ML estimates for possibly hypothetical materials:

ML-r²SCAN + spin-orbit coupling run on In4SnSe7 in Pc finished: valence-band spin-splitting energy = 10.1 meV
ML-r²SCAN + spin-orbit coupling run on AsBBa₃O₃ in P6₃/mmc, No. 194 finished: valence-band spin-splitting energy = 0.0 meV
ML-r²SCAN + spin-orbit coupling run on H₂PbRa₂S₃ in Fmm2, No. 42 finished: valence-band spin-splitting energy = 10.2 meV
ML-r²SCAN + spin-orbit coupling run on CaCdCl₄ in P2/m, No. 10 finished: valence-band spin-splitting energy = 0.0 meV
ML-r²SCAN + spin-orbit coupling run on AuKLi₄O₄ in Ima2, No. 46 finished: valence-band spin-splitting energy = 10.8 meV
ML-r²SCAN + spin-orbit coupling run on Cl₃FrGe in R3m, No. 160 finished: valence-band spin-splitting energy = 1.7 meV
ML-r²SCAN + spin-orbit coupling run on Ba₂O₁₁P₂TeZr in P2₁/c, No. 14 finished: valence-band spin-splitting energy = 0.0 meV
ML-r²SCAN + spin-orbit coupling run on Nb₂O₁₄Sc₂SnSr₂Ti in P4₂/mmc, No. 131 finished: valence-band spin-splitting energy = 0.0 meV
ML-r²SCAN + spin-orbit coupling run on CsHfO₃Rb in Cmcm, No. 63 finished: valence-band spin-splitting energy = 0.0 meV
ML-r²SCAN + spin-orbit coupling run on MgZn2Cl6 in Pmmn finished: valence-band spin-splitting energy = 0.0 meV
ML-r²SCAN + spin-orbit coupling run on C₁₂H₁₁NO₂Se₂ in P1̄, No. 2 finished: valence-band spin-splitting energy = 0.0 meV
ML-r²SCAN + spin-orbit coupling run on CsInIBrCl2 in P1 finished: valence-band spin-splitting energy = 3.1 meV
ML-r²SCAN + spin-orbit coupling run on Cl₆GeMgNa₂ in R3, No. 146 finished: valence-band spin-splitting energy = 1.7 meV
ML-r²SCAN + spin-orbit coupling run on In₂MgN₄Sn in I4̄2m, No. 121 finished: valence-band spin-splitting energy = 0.0 meV
ML-r²SCAN + spin-orbit coupling run on Bi₂I₂SSe in Pm, No. 6 finished: valence-band spin-splitting energy = 56.8 meV
ML-r²SCAN + spin-orbit coupling run on CdF₄Ge₄H₈MoN₂O₄ in P3₂21, No. 154 finished: valence-band spin-splitting energy = 0.9 meV